ML-DFT-HSE06 predicts that the (001) face of CaSO4 (Pnma, orthorhombic) (from the bulk band edges) has an ionisation energy of 8.96 eV.
ML-r²SCAN+rVV10 predicts that the (001) face of Sr3HfO5 (P4/mbm, tetragonal) has a surface formation energy of 1.08 J/m².
ML-r²SCAN+rVV10 with HSE06 band edges predicts that rhombohedral AlF3(01-12)/monoclinic Ga4GeO8(001) has a VBM of AlF3 relative to Ga4GeO8 of -2.76 eV.
ML-DFT-r2SCAN predicts that Co2RhPt3 (Cmmm) has a plasma frequency of 5.51 eV.
ML-DFT-r2SCAN gives ThMg3 (P63/mmc, hexagonal) a rigidity modulus of 21.2 GPa.
an ML model of a learned potential predicts that amorphous silicon lanthanum tantalum yttrium oxide (La/(Si+La+Ta+Y) = 0.3, Ta/(Si+La+Ta+Y) = 0.28, Y/(Si+La+Ta+Y) = 0.1) has a mass density of 5.54 g/cm³.
ML-r²SCAN+rVV10 predicts that the (110) face of LiAlSe2 (Pna21, orthorhombic) has a surface formation energy of 0.61 J/m².
ML-r²SCAN+rVV10 gives AsNb2Te6 (C2/m) a rigidity modulus of 20.6 GPa.
ML-DFT-r2SCAN gives a neutral Y vacancy defect (v_Y) in Y2Ru3Cu (R-3m, rhombohedral) (Y-rich) an energy of formation of 3.09 eV.
ML-r²SCAN+rVV10 gives P63/mmc MgMoN2(10-10) on Cm InGa3N4(010) [wurtzite (11-20)] (remark: this method failed a lab check) a work of separation (WoS) of 1.41 J/m².
ML-DFT-HSE06 gives the (100) face of Sr5ZrN4F2 (Amm2, orthorhombic) (from the bulk band edges) an ionisation energy of 2.47 eV.
ML-r²SCAN+D4 gives the (10-10) face of Y2Mn12P7 (P-6, hexagonal) a WF of 3.75 eV.
ML-DFT-r2SCAN predicts that a crystalline NbPt gate on a-Al2O3, with 7 interfacial O atoms per nm² (remark: a learned potential made the glass) has an unrelaxed work of separation of 2.51 J/m².
ML-DFT-r2SCAN gives the (310) face of Mn2Tl2Ge (P-3m1, trigonal) a surface formation energy of 0.53 J/m².
ML-HSE06 + spin-orbit coupling gives Mg0.125Zn0.875O/In0.25Al0.75N on AlN(0001) (remark: this method failed a lab check) a VBM of Mg0.125Zn0.875O relative to In0.25Al0.75N of 0.18 eV.
ML-DFT-r2SCAN gives a neutral Ti vacancy defect (v_Ti) in Ti7ZrO16 (P1, triclinic) (Ti-rich) an energy of formation of 13.04 eV.